Rough figures, taken from calculations and perturbed at random

{"formula": "zinc-blende GaAs", "sg": "F-43m", "case": "nearest-neighbour pair of the Mg_Ga substitutional defect and an interstitial Li atom", "xc": "approximate HSE06", "E_B (neutral) [eV]": 1.39}
{"formula": "wurtzite GaN", "case": "nearest-neighbor pair of the Ga vacancy and a Ge atom occupying a Ga site", "xc": "approximate HSE06", "binding energy (positive if they attract) (Ge_Ga(+1) + v_Ga(0) → Ge_Ga–v_Ga(+1)) [eV]": 0.17}
{"formula": "monoclinic HfO2", "case": "Sn-on-Hf substitution as a nearest neighbour of the O vacancy", "xc": "approximate HSE06", "energy lowering upon pairing, Sn_Hf(-2) + v_O(0) → Sn_Hf–v_O(-2) [eV]": 1.35}
{"formula": "crystalline InGaZnO4, with Ga and Zn ordered in rows", "case": "nitrogen at an oxygen site paired with a missing oxygen atom", "xc": "approximate HSE06", "complex binding energy, N_O(-1) + v_O(0) → N_O–v_O(-1) [eV]": 0.03}
{"formula": "monoclinic ZrO2", "sg": "P21/c", "case": "Hf on Zr's site next to a vacancy of O", "xc": "approximate HSE06", "pair binding energy at total charge -1 [eV]": 0.38}
{"formula": "wurtzite AlN", "sg": "P63mc", "case": "first-neighbour pair formed by the N_i defect and a single N interstitial", "xc": "approximate HSE06", "binding energy with the Fermi level at the valence band's top [eV]": 0.82}
{"formula": "diamond cubic Si", "sg": "Fd-3m", "case": "Zn at a site normally held by Si and Sn on the Si sublattice side by side", "xc": "approximate HSE06", "pair binding energy (Sn_Si(0) + Zn_Si(-2) → Sn_Si–Zn_Si(-2)) [eV]": 0.14}
{"formula": "2H-MoS2", "sg": "P63/mmc", "case": "C on S's site next to P on S's site", "xc": "approximate HSE06", "E_B (neutral) [eV]": 0.58}